Estimates, from a fitted model

Ba4GdB3O10, ML-estimated total thermal conductivity: 0.75 W m⁻¹ K⁻¹ (RT)
"Nb8Cu9Se14","ML-estimated room-temperature thermal conductivity","0.70 W m⁻¹ K⁻¹"
By comparison, the ML-estimated thermal conductivity κ of YCoSb is 2.86 W m⁻¹ K⁻¹.
Mg(InTe2)2 (ML-estimated thermal conductivity κ: 1.36 W/(m K))
NbCoSi's room-temperature ML-estimated thermal conductivity is 2.17 W/(m K).